Estimates from a network trained on simulations for real and hypothetical materials.

Calculations on VW4Mo4 in I4/mmm with ML-r2SCAN yield an elastic constant (C66) of 119.0 GPa.
Calculations on SiHfFeCo in P4mm, No. 99 with ML-r2SCAN yield an interband ε2 (5 eV) of 11.2.
With ML-r2SCAN, we obtain for Sc2P in Pnma, No. 62 a volume of 18.9 Å³/atom.
Calculations on BaSr3Pt6S16 in Pbcm with ML-r2SCAN+rVV10 shifted to the HSE06 gap yield a birefringence at 589 nm of 0.28.